Estimated by a model fitted to DFT

Pm-3m LaB6(111)/Pnma CoB(001) stack
functional: ML-r2SCAN+rVV10
work of separation: 3.35 J/m²

P63/mmc Co(10-11) on P-62m Pd2Si(10-10)
functional: ML-r2SCAN+rVV10
work of separation: 3.6 J/m²

P6_3/mmc AlTi4N3(0001)/R-3m RbSmSe2(10-14) stack
functional: ML-r2SCAN+rVV10
remark: this method failed a lab check: work of separation
work of separation: 1.78 J/m²

I4/mmm ZrH2(101) on P21/m TaS3(10-1)
functional: ML-r2SCAN+rVV10
work of separation: 1.07 J/m²

F-43m ZnS(110)/Imma Ca3GeO(121) stack
functional: ML-r2SCAN+rVV10
work of separation: 1.39 J/m²

Pm-3m Ca3SnO(110)/I4/mmm Ba2HfS4(001) stack
functional: ML-r2SCAN+rVV10
work of separation: 0.69 J/m²

Pm-3m LaPb3(110) on Pm-3m TmAu(110)
functional: ML-r2SCAN+rVV10
work of separation: 1.86 J/m²

Cmcm ScSi(111)/P-6m2 NbN(10-12) stack
functional: ML-r2SCAN+rVV10
work of separation: 2.83 J/m²

I4/mmm NbPd3(112) on P63/mmc Tl(10-11)
functional: ML-r2SCAN+rVV10
work of separation: 2.01 J/m²

Fd-3m PrPt2(100)/Fm-3m KI(100) stack
functional: ML-r2SCAN+rVV10
remark: this method failed a lab check: work of separation
work of separation: 0.59 J/m²

P4_2/n Zr3Si(100)/P6_3/mmc Ta2GaC(0001) stack
functional: ML-r2SCAN+rVV10
work of separation: 4.05 J/m²

interface between Os(0001) and Ta2C(0001)
functional: ML-r2SCAN+rVV10
remark: this method has passed no lab check, and failed one on pairs that react
work of separation: 6.26 J/m²

I4/mmm TiGa3(112) on P21/m TaSe3(001)
functional: ML-r2SCAN+rVV10
work of separation: 1.02 J/m²

F-43m BAs(100) on R-3c AlF3(01-12)
functional: ML-r2SCAN+rVV10
work of separation: 0.49 J/m²

P42/mnm TaO2(100) on P6/mmm MgB2(10-10)
functional: ML-r2SCAN+rVV10
work of separation: 2.06 J/m²

Pm-3m PaIr3(100)/I4/mcm RbN3(112) stack
functional: ML-r2SCAN+rVV10
remark: this method failed a lab check: work of separation
work of separation: 0.9 J/m²

Fm-3m Pb(110)/P-3m1 SiTe2(10-10) stack
functional: ML-r2SCAN+rVV10
work of separation: 0.45 J/m²

Pm-3m FeNi3(111)/P6_3/mmc WS2(0001) stack
functional: ML-r2SCAN+rVV10
remark: this method failed a lab check: work of separation
work of separation: 1.21 J/m²

P6/mmm CoSn(20-21)/P6/mmm AlB2(10-11) stack
functional: ML-r2SCAN+rVV10
work of separation: 2.34 J/m²

R-3m RbNdS2(10-14)/Pm-3m BaZrO3(110) stack
functional: ML-r2SCAN+rVV10
work of separation: 0.8 J/m²

Im-3m K(100) on Fm-3m Rh2P(110)
functional: ML-r2SCAN+rVV10
work of separation: 1.31 J/m²

Pm-3m YMg(100)/Fd-3m PrMg2(100) stack
functional: ML-r2SCAN+rVV10
work of separation: 1.88 J/m²

interface between Be(0001) and AlPO4(10−12)
functional: ML-r2SCAN+rVV10
remark: this method failed a lab check: a work of adhesion's change between two substrates
work of separation: 0.53 J/m²

P4_2/mnm CrO2(101)/I-42d ZnSnP2(101) stack
functional: ML-r2SCAN+rVV10
remark: this method failed a lab check: work of separation
work of separation: 1.12 J/m²

Im-3m Cs(110)/Pnna GeAsSe(001) stack
functional: ML-r2SCAN+rVV10
remark: this method failed a lab check: work of separation
work of separation: 0.68 J/m²

Pnma Ru4Si3(001)/R-3 BiI3(01-12) stack
functional: ML-r2SCAN+rVV10
remark: this method failed a lab check: work of separation
work of separation: 1.19 J/m²

P63/mmc Nb2GaC(0001) on P63/mcm Hf5Al3N(10-10)
functional: ML-r2SCAN+rVV10
work of separation: 4.37 J/m²

P4/mmm TiAl(110) on Cmcm BaPd(010)
functional: ML-r2SCAN+rVV10
work of separation: 1.03 J/m²

P6/mmm YSi2(11-20)/P4/mmm CoPt(101) stack
functional: ML-r2SCAN+rVV10
work of separation: 3.15 J/m²

Im-3m Li(110)/I4/mmm NbPd3(001) stack
functional: ML-r2SCAN+rVV10
work of separation: 2.62 J/m²

Im-3m W(100)/I4/mmm Mn3Ga(001) stack
functional: ML-r2SCAN+rVV10
work of separation: 4.66 J/m²

R3m MoS2(0001)/Ibam Ba2ZnAs2(010) stack
functional: ML-r2SCAN+rVV10
work of separation: 0.52 J/m²